Estimated by a model fitted to DFT

Formula	Space group	Case	Theory	Remark	Result
wurtzite BeO	P63mc	single C atom replacing Be paired with a single P atom replacing O at nearest-neighbour distance	ML-estimated HSE06	-	charge-conserving binding energy for C_Be(0) + P_O(-1) → C_Be–P_O(-1) 2.61 eV
α-Al2O3	-	C_i-O_i complex	ML-HSE06	-	binding energy associated with C_i(+1) + O_i(0) → C_i–O_i(+1) 1.47 eV
monoclinic ZrO2	-	complex of antimony on the zirconium site and a fluorine interstitial	ML-estimated HSE06	-	binding energy when E_F lies at the conduction band's bottom 0.08 eV
4H-SiC	-	complex of Bi replacing a Si atom and Te replacing a Si atom	estimated HSE06	shallow levels aren't counted	ε(0/-1) − E_V 2.63 eV
h-BN	-	Si at a site normally held by B directly beside one Ag atom in place of a host B atom	ML-estimated HSE06	shallow levels aren't counted	ε(-2/-3) above the valence band maximum 5.07 eV
zinc-blende GaP	-	Fe in place of one Ga atom beside Cd in place of one Ga atom	ML-estimated HSE06	-	binding energy (positive if they attract) (Cd_Ga(-1) + Fe_Ga(-1) → Cd_Ga–Fe_Ga(-2)) -0.31 eV
m-HfO2	-	Cu atom at an interstitial site paired with an extra, interstitial Ni atom	ML-HSE06	-	binding energy (positive if they attract) (Cu_i(-1) + Ni_i(-1) → Cu_i–Ni_i(-2)) 0.54 eV
Cu2O	Pn-3m	Be_Cu-Be_Cu complex	surrogate HSE06	-	fixed-charge binding energy (q = +2) -0.18 eV